Estimates, from a fitted model

Columns: ML-estimated fundamental band gap [electron-volts]; ML-estimated atomic volume [Å³]; ML-estimated thermal conductivity λ [W/(m K)]; ML-estimated melting point T_m [K]
Rb2Te1.8W1.2S3O16, 3.39 15.1 1.4 873
NaGe2, 0.85 23 5.3 802
TiCrSeBr5, 1.09 27 0.9 758
Cd0.99Zn0.01S, 2.45 25 11 1670
Tl2.92Dy0.08SbBr6, 2.49 33 0.28 595
Ba2.79Y0.21Ge0.63Sb2.37Se8 (Pnma), 1.14 30 0.44 1114
AsPb3S4Cl, 1.92 25 0.54 929
Ba2GeP2 (P21/c, no. 14), 0.99 29 1.3 1419
Cu0.881Ga1.6632V3.8808Se7.575, 0.55 19.9 1.9 1386
RbCeSnS4, 2.24 28 1.0 1299
B2BeSe4 (I-4, no. 82), 3.09 17.4 13 1251
AgGaMo2O8, 2.96 14.0 1.4 1120
Sr2GdInSe5, 2.26 28 0.8 1463
Na3Sr3In0.25Co0.75P4, 1.13 24 1.4 1303
LaMn3N3, 1.02 12.8 4.1 1744
KMgS2, 2.90 26 2.4 1170
FePS0.9Se0.1 (P21/c, no. 14), 0.16 13.5 13 1442
Cs2Sn2Hg3Se8, 1.90 33 0.35 889
LiGaTe2O6, 4.27 13.7 1.6 1065
LuCuO2 (R-3m, no. 166), 3.68 14.5 6.7 2138
Sr2LaPO6, 6.01 14.3 1.8 2072
Cu0.92Tl0.08KSe2 (I-42d, no. 122), 1.27 26 0.78 811
YZnSbO, 1.13 19.5 2.4 1706
Cs0.25K0.75Br, 6.88 39 1.7 949
TlIn0.85Ga0.15Te2, 0.82 32 0.40 979
Cu1.95ZnGe0.37Si0.64Se3.6O0.4, 1.75 21 1.2 1189
In0.27P0.5Ga0.5As0.73, 1.04 22 2.8 1054
AlZnGa7S7Se6, 2.85 23 1.8 1314
Tb6Mn6Ni2C2O27, 1.93 11.2 2.0 1646
Tl2NiSe3O8, 3.46 16.0 1.1 856
Al0.09Zn0.9Sb0.1Te0.91, 1.94 28 3.0 1303
BiSICl2, 1.82 31 0.50 550